Rough figures, taken from calculations and perturbed at random.

We report the approximate r2SCAN+rVV10 with HSE06 band edges band offset VBM(BiOI) − VBM(WSe2) for WSe2 on BiOI (remark: this method failed a lab check: barrier for holes) as -1.5 eV.
In the case of the AlAs0.0625Sb0.9375/GaAs0.3125Sb0.6875 heterojunction on a (001) InAs substrate, the band offset VBM(AlAs0.0625Sb0.9375) − VBM(GaAs0.3125Sb0.6875) from approximate HSE06 + SOC is about -0.40 eV.
Property: 2D migration barrier in the (0 0 1) plane; system: In migration by the vacancy mechanism in ZnO (P63mc, wurtzite, on Zn's site, paired with a vacancy of Zn, charge -1); approximate DFT-r2SCAN value: 0.7 eV.
For a Σ11(113) grain boundary in Cu with O in hole 1 and C for its roomy atom, we find the approximate LDA (VASP, on a learned potential's structure) segregation energy normalized by the number of defects to be about -0.8 eV.
As for the S-Fe pair (S_O–Fe_Ga) in beta-gallium sesquioxide (C2/m), the binding energy Eb (neutral defects, positive means attraction) with approximate DFT-HSE06 comes out at about -0.12 eV.
The entry for the S-on-As substitutional defect at the interface of In0.5Al0.5As on (001)-oriented In0.5Ga0.5As (areal density 1.44 × 10¹⁴ cm⁻²) records the approximate DFT-r2SCAN energy of partitioning from In0.5Ga0.5As into In0.5Al0.5As as 0.1 eV.
The approximate r2SCAN+rVV10 value of the W_sep for the beryllium(0001)/alumina(0001) (corundum type) interface (remark: this method failed its lab check) is about 1.53 J/m².
Our approximate DFT-HSE06 estimate of the binding energy Eb (neutral defects, positive means attraction) for the vacancy-Si pair (Vac_Ga–Si_Ga) in CuAu-I ordered In0.5Ga0.5As (P-4m2, ordered alloy structure) (remark: Si_Ga–v_Ga can rearrange into a lower defect; v_Ga can rearrange into a lower defect) is 1.39 eV.
Result for Pm-3m ZrRu(110) on P-3m1 ZrSe2(0001) (remark: this method failed a lab check: work of separation), approximate r2SCAN+rVV10 level, W_sep: about 2.29 J/m².
In the approximate r2SCAN+rVV10 with HSE06 band edges description of cubic calcium sulfide (100) with a hexagonal ruthenium(0001) overlayer (remark: this method failed a lab check: a barrier's change between two metals on one substrate), the Schottky barrier height for holes is about 2.77 eV.
Density functional theory with approximate DFT-r2SCAN puts the migration barrier in all three dimensions for B migration by the interstitial mechanism in ZnS (F-43m, zinc-blende, charge +3) at about 0.7 eV.
This section concerns substitutional Bi on the As or P site at the In0.5Ga0.5P/GaAs(001) heterointerface (areal density 1.56 × 10¹⁴ cm⁻²), whose change in band lineup (In0.5Ga0.5P minus GaAs) in approximate DFT-r2SCAN is 0.00 eV.
In the approximate DFT-HSE06 description of the Y-F pair (Y_Al–F_O) in α-aluminum(III) oxide, the binding energy Eb (neutral defects, positive means attraction) is 0.92 eV.
With the approximate DFT-r2SCAN functional, the most negative segregation energy for P solute in Al at 800 K works out to -1.02 eV.
